ML estimates for known or invented materials (not calculations)

a-Si-Zr-Zn-O (cation ratio Si:Zr:Zn = 46:34:20) | ML-DFT-r2SCAN (remark: a learned potential made the glass) | εs: 10.4
amorphous tantalum-germanium-nitrogen (11 at.% Ta, 55 at.% Ge and 34 at.% N, 2.589 g/cc) | ML-DFT-r2SCAN (remark: a learned potential made the glass) | εs: 19.1
a-Sn-Ga-Ta-O (cation ratio Sn:Ga:Ta = 41:32:27) | ML-DFT-r2SCAN (remark: a learned potential made the glass) | εs: 14.4
a-Bi-Zn-O (cation ratio Bi:Zn = 64:36) | ML-DFT-r2SCAN (remark: a learned potential made the glass) | εs: 21.8